orthorhombic MnCo2Fe5 [Fmm2] by ML-r2SCAN meta-GGA => spin polarization of the current 75 %
tetragonal Zr2PdIr2CuAl2 [P-4m2] by ML-r2SCAN meta-GGA => spin polarization of the current 9 %
rhombohedral Mg2MnLu3S8 [R-3m] by ML-r2SCAN meta-GGA => spin polarization of the current 99 %
orthorhombic Co3P2S8 [Pbam] by ML-r2SCAN meta-GGA => spin polarization of the current 38 %
orthorhombic WCrCoIr [Pmmm] by ML-r2SCAN meta-GGA => spin polarization of the current -18 %
orthorhombic CoPtSb2 [Pmn21] by ML-r2SCAN meta-GGA => spin polarization of the current 29 %
trigonal LaV5In2Ga3Au3 [P3m1] by ML-r2SCAN meta-GGA => spin polarization of the current -3 %
tetragonal SrCuMnTe3 [P-421m] by ML-r2SCAN+rVV10 => spin polarization of the current 95 %
tetragonal Ca2FeNi9 [P4/mmm] by ML-r2SCAN meta-GGA => spin polarization of the current 46 %
orthorhombic BaSnPuS3 [Cmcm] by ML-r2SCAN meta-GGA => spin polarization of the current 96 %
orthorhombic La2Sc5TiFe7O12 [Pnma] by ML-r2SCAN meta-GGA => spin polarization of the current -28 %
Ca2NiRhGe2 [P-4m2] by ML-r2SCAN meta-GGA => spin polarization of the current 13 %
La2Ir3O9 [I23] by ML-r2SCAN meta-GGA => spin polarization of the current -99 %
tetragonal La11Ge4Bi2Mo3As9 [P4/mmm] by ML-r2SCAN+rVV10 => spin polarization of the current -4 %
K3Li2CuF9 [P-3m1] by ML-r2SCAN meta-GGA => spin polarization of the current 96 %
cubic Li2GaNi5Te4O5 [Fd-3m] by ML-r2SCAN+U => spin polarization of the current 66 %
tetragonal Ta4NiPt [P4/mcc] by ML-r2SCAN meta-GGA => spin polarization of the current 6 %
cubic Zr3Cu6Si2 [Im-3m] by ML-r2SCAN meta-GGA => spin polarization of the current 5 %
tetragonal Sc4MnRu5 [P4/mmm] by ML-r2SCAN meta-GGA => spin polarization of the current -10 %
orthorhombic Zr5CoBi2 [Pbam] by ML-r2SCAN meta-GGA => spin polarization of the current 8 %
cubic SbVMnFe [F-43m] by ML-r2SCAN meta-GGA => spin polarization of the current 55 %
cubic Sc12Co6In [Im-3] by ML-r2SCAN meta-GGA => spin polarization of the current 7 %
trigonal Tl3LiMn2Cl9 [P-3m1] by ML-r2SCAN+U+rVV10 => spin polarization of the current 100 %
tetragonal TaFeZn2 [I4/mmm] by ML-r2SCAN meta-GGA => spin polarization of the current 16 %
orthorhombic V3WAl4 [Cmmm] by ML-r2SCAN meta-GGA => spin polarization of the current -2 %
Cu2SiNi4Pt12 [P-43m] by ML-r2SCAN meta-GGA => spin polarization of the current 23 %
HfNi4Zn [F-43m] by ML-r2SCAN meta-GGA => spin polarization of the current -4 %
monoclinic CoH2Se2 [C2/m] by ML-r2SCAN+rVV10 => spin polarization of the current 53 %
tetragonal La5Cu2In [I4/mcm] by ML-r2SCAN meta-GGA => spin polarization of the current -2 %
CrCo7 [I4/mmm] by ML-r2SCAN meta-GGA => spin polarization of the current 2 %
tetragonal BiCuON [P4/nmm] by ML-r2SCAN meta-GGA => spin polarization of the current -21 %
MgZr2Fe [P4/mmm] by ML-r2SCAN meta-GGA => spin polarization of the current 32 %